These calculated values have been blurred a little, so none is exact.

In approximate r2SCAN (VASP, relaxed), the E_seg (bulk → site) associated with Sb_Si at the a-Ti0.62(Si,Ge)0.38/Si0.5Ge0.5 contact (sample 3, plane 1, site 1, neighbors: 3 Ti, 2 Ge, 1 Si) is -1.6 eV.
Turning to the boron dopant replacing silicon at site 4 of atomic plane 3 (coordinated by 4 Si) at the interface between silicon and amorphous Ti0.50Si0.50, sample 14, the approximate r2SCAN (VASP, unrelaxed, k points: 4) E_seg (bulk → site) amounts to about -0.5 eV.
The approximate r2SCAN (VASP, relaxed, k points: 3) prediction for the E_seg (bulk → site) of the gallium impurity occupying germanium site 5 in plane 5, surrounded by 3 Ge and 1 Si, at an amorphous Ti0.50(Si,Ge)0.50 contact on Si0.5Ge0.5 (wide sample 3) is -0.01 eV.
Within approximate r2SCAN (VASP, relaxed, spin orbit: False), the E_seg (bulk → site) for the Sb-doped a-Ti0.50(Si,Ge)0.50/Si0.5Ge0.5 contact (sample 9, dopant on Ge site 4 in plane 4, with 1 Ge and 3 Si neighbors) comes to about -0.2 eV.
The approximate HSE06 + SOC value of the E_seg (bulk → site) for interstitial S in the amorphous film of an a-Ti0.62(Si,Ge)0.38/Si0.5Ge0.5 contact (site 1, 4 Ti, 2 Ge and 1 Si neighbors, sample 4) is -2.65 eV.
Note that the approximate r2SCAN (VASP, relaxed) E_seg (bulk → site) for a-Ni0.50Si0.50/Si contact sample 3 with interstitial P in the film (site 2, neighbors: 1 Ni, 6 Si) is -0.20 eV.
The approximate r2SCAN (Ansatz, on VASP's structure) prediction for the E_seg (bulk → site) of a substitutional boron dopant at the amorphous-Ti0.50Si0.50-on-Si contact (wide sample 6, atomic layer 1, Si site 5, neighbouring atoms: 1 Ti and 4 Si) is about -0.49 eV.
The entry for P for Si in plane 2 (site 4, with 1 Ti and 4 Si as neighbours) at a contact of amorphous Ti0.33Si0.67 on Si, sample 2 records the approximate r2SCAN (VASP, relaxed) E_seg (bulk → site) as about -0.13 eV.
If approximate r2SCAN (VASP, relaxed, force limit: 0.01, spin orbit: False) is used for the tin dopant replacing silicon at site 1 of atomic plane 5 (coordinated by 4 Si) at the interface between silicon and amorphous Mo0.33Si0.67, sample 3, the resulting E_seg (bulk → site) is 0.38 eV.
We consider P_Si at the a-Ti0.50(Si,Ge)0.50/Si0.5Ge0.5 contact (sample 4, plane 1, site 1, neighbors: 2 Ti, 1 Ge, 3 Si), for which the approximate r2SCAN (Ansatz, on VASP's structure) E_seg (bulk → site) is about -0.72 eV.
